Estimates for ideal, clean interfaces

With ML-r²SCAN+rVV10, we obtain for Mg(0001) [P6₃/mmc] grown on CaMg₂N₂(0001) [P3̄m1] (remark: this method failed a lab check: work of separation) a separation work of 0.8 J/m².
With ML-r²SCAN+rVV10, we obtain for IrF₃(0001) [R3̄c] grown on Fe₂O₃(0001) [R3̄c] a separation work of 2.53 J/m².